Surrogate-model predictions

compound, functional, remark, work of separation [J/m²]
Pm-3m TiRu(100)/R-3m MoB2(10-14), surrogate r2SCAN+rVV10, -, 4.38
Cmcm Pd3Te2(110)/Pnma ZrPtGe(001), surrogate r2SCAN+rVV10, -, 2.89
Pm-3m TiRe(110)/P63/mmc Pm(0001), surrogate r2SCAN+rVV10, -, 3.22
Fm-3m NiSi2(110) on Pm-3m SrMg(100), surrogate r2SCAN+rVV10, -, 1.87
Cmc21 WP2(111)/I-42d AgGaTe2(101), surrogate r2SCAN+rVV10, this method failed a lab check: work of separation, 1.18
I-42d ZnCN2(110) on Pm-3m ScF3(110), surrogate r2SCAN+rVV10, -, 0.49
Pm-3m ZrRh3(110)/P-6m2 ZrTe(10-10), surrogate r2SCAN+rVV10, -, 2.57
C2/c Nb2O5(001) on C2/c GdNbO4(110), surrogate r2SCAN+rVV10, -, 1.25
Fm-3m Fe3Si(111)/Pm-3n Mo3Si(100), surrogate r2SCAN+rVV10, -, 4.74
Fm-3m Co(110)/C2/c Cu6Sn5(100), surrogate r2SCAN+rVV10, -, 3.11
Fm-3m NdS(100)/P-3m1 La2O2S(0001), surrogate r2SCAN+rVV10, this method failed a lab check: work of separation, 0.94
Fm-3m SrCl2(111) on R-3m YOF(0001), surrogate r2SCAN+rVV10, -, 0.31
Pm-3m YPd3(111)/Fm-3m MgO(100), surrogate r2SCAN+rVV10, this method failed a lab check: work of separation, 1.07
R-3m RbLuSe2(0001) on Fm-3m Rb2PtCl6(111), surrogate r2SCAN+rVV10, -, 0.41
Imma BaAg2(011)/P63/mmc Sm(0001), surrogate r2SCAN+rVV10, -, 1.41
R-3c Ti2O3(11-20) on Im-3m Nb(110), surrogate r2SCAN+rVV10, -, 2.9
Im-3m W(111)/Fm-3m LaMg3(111), surrogate r2SCAN+rVV10, -, 3.23
P63mc ZnO(0001)A on P21/m V2O5(001), surrogate r2SCAN+rVV10, -, 0.55
Fm-3m CaSe(100)/P-3m1 BaMg2P2(10-11), surrogate r2SCAN+rVV10, -, 0.81
Pmn21 TaIrTe4(001)/Cmcm CaAg(001), surrogate r2SCAN+rVV10, -, 1.04
R-3m PtCoO2(01-12)/P63/mmc Zn(0001), surrogate r2SCAN+rVV10, -, 1.6
Pm-3m Ba3SnO(110) on R-3m Ba2NF(10-14), surrogate r2SCAN+rVV10, this method failed a lab check: work of separation, 0.53
I4/mmm Ba2ZnN2(101) on P42/nmc ZrO2(100), surrogate r2SCAN+rVV10, -, 0.97
P63/mmc Pt2Si3(0001)/Fm-3m Pd(100), surrogate r2SCAN+rVV10, -, 4.29